These calculated values have been blurred a little, so none is exact.

The approximate HSE06 value of the binding energy (neutral pair from neutral constituents, positive = bound) for the (Sn(Ge)–F(i)) defect complex in zinc blende Si0.5Ge0.5 (an ordered alloy) (remark: Sn_Ge–F_i(0) may not be converged; Sn_Ge(0) can rearrange into a lower defect; F_i can rearrange into a lower defect) is 0.38 eV.
Approximate HSE06 puts the binding energy (Li(Ga)[0] + N(O)[2+] → (Li(Ga)–N(O))[2+], positive = bound) for the (Li(Ga)–N(O)) defect complex in monoclinic gallium(III) oxide at about 3.39 eV.
Turning to monolayer SnO on NiSi2(110), the approximate r2SCAN+rVV10 unrelaxed W_sep amounts to about 0.7 J m⁻².
As for the (Al(Ti)–V(O)) defect complex in anatase (titanium dioxide), the binding energy (neutral pair from neutral constituents, positive = bound) with approximate HSE06 comes out at about 3.32 eV.
The entry for Mg on Hf's site next to Sr on Hf's site in HfZrO4 (Pc, an ordered alloy) (remark: the host may rearrange around Mg_Hf–Sr_Hf(-2)) records the approximate r2SCAN E(0/2-) - E_VBM as about 0.37 eV.
With exchange and correlation described by approximate r2SCAN (VASP, relaxed, cutoff ev: 450), the impurity segregation energy from the bulk for the boron dopant replacing silicon at site 4 of atomic plane 4 (coordinated by 4 Si) at the interface between silicon and amorphous Ti0.50Si0.50, sample 14 is -0.6 eV.
At the approximate HSE06 level, the E_CBM - E(0/-) for Ta on W's site next to a vacancy of W in 2H-WSe2 (P63/mmc) is about 1.47 eV.
This section concerns the Cl interstitial at the interface between Si0.5Ge0.5 and the Si(111) substrate (1.95×10¹⁴ per cm²) (remark: the alloy is an ordered stand-in), whose partitioning energy (bulk Si0.5Ge0.5 minus bulk Si) in approximate r2SCAN is about -0.2 eV.
Note that the approximate HSE06 + SOC VBO (first layer relative to the second layer) for an Al0.1875Ga0.8125As/In0.3125Ga0.6875P heterostructure grown on GaAs(001) is 0.2 eV.
